Estimated by a model fitted to DFT

ScAlN2 (010) [wurtzite (10-10)] with an AlF3 (10-14) overlayer by surrogate r²SCAN+rVV10 -> work of interfacial separation 2.49 J/m²
CrB4 (101) with a fcc Co (100) overlayer by surrogate r²SCAN+rVV10 -> work of interfacial separation 4.28 J/m²
Ca3SiO (100) with a ZrSi2 (010) overlayer by surrogate r²SCAN+rVV10 (remark: this method failed a lab check: work of separation) -> work of interfacial separation 1.46 J/m²
TbN (100) with a Cu2ZnSnS4 (001) overlayer by surrogate r²SCAN+rVV10 -> work of interfacial separation 1.48 J/m²
CaMg2Bi2 (0001) with a PbS (100) overlayer by surrogate r²SCAN+rVV10 -> work of interfacial separation 0.82 J/m²
P4/nmm AgLaOS(001) on P63/mmc CuAlO2(10-10) by surrogate r²SCAN+rVV10 -> work of interfacial separation 0.73 J/m²
BaTe3 (001) with a ZrRh3 (100) overlayer by surrogate r²SCAN+rVV10 (remark: this method failed a lab check: work of separation) -> work of interfacial separation 2.76 J/m²
MnPt (101) with a La10Si8O3 (10-10) overlayer by surrogate r²SCAN+rVV10 -> work of interfacial separation 2.49 J/m²
LaRu2 (110) with a Ti3SiC2 (0001) overlayer by surrogate r²SCAN+rVV10 -> work of interfacial separation 4.95 J/m²
PbBr2 (001) with a TaGe2 (10-11) overlayer by surrogate r²SCAN+rVV10 (remark: this method failed a lab check: work of separation) -> work of interfacial separation 0.73 J/m²
P6/mmm SrPd5(11-21) on I41/amd Sn(110) by surrogate r²SCAN+rVV10 -> work of interfacial separation 2.75 J/m²
NbTe2 (10-1) with a TmTl (100) overlayer by surrogate r²SCAN+rVV10 -> work of interfacial separation 1.99 J/m²
LiI (110) with a TaSe3 (10-2) overlayer by surrogate r²SCAN+rVV10 (remark: this method failed a lab check: work of separation) -> work of interfacial separation 0.22 J/m²
CaUO4 (01-12) with a hexagonal C (0001) overlayer by surrogate r²SCAN+rVV10 (remark: this method failed a lab check: work of separation) -> work of interfacial separation 0.25 J/m²
CaWO4 (001) with a BaTiF6 (10-10) overlayer by surrogate r²SCAN+rVV10 -> work of interfacial separation 0.49 J/m²
Cu2HgSiSe4 (010) with an Ag3Sn (100) overlayer by surrogate r²SCAN+rVV10 (remark: this method failed a lab check: work of separation) -> work of interfacial separation 0.64 J/m²